Properties predicted by machine learning for materials that may not exist (not simulated directly):

With ML-DFT-r2SCAN, we obtain for a (101) slab of Sc₅Ga₂O₂ (Imma) a γ_surf of 1.2 J/m².

Calculations on a (111) slab of AgCa₂CoS₄ (I4̄2m) with ML-DFT-r2SCAN yield a γ_surf of 0.5 J/m².